Output of a DFT surrogate for possibly hypothetical materials (not first-principles results).

ML-HSE06 + SOC predicts that the interface of In$_{0.5625}$Al$_{0.4375}$As$_{0.625}$P$_{0.375}$ with GaSb grown on Al$_{0.875}$Ga$_{0.125}$Sb(001) (remark: this method failed a lab check) has a conduction band offset ΔE$_c$ (positive if lower in the first layer) of 0.24 eV.